Values estimated by a neural network for materials that may not exist:

crystal	symmetry	theory	bulk modulus [GPa]
K2Ca(MgF4)2	Pmc21	ML-r2SCAN meta-GGA	68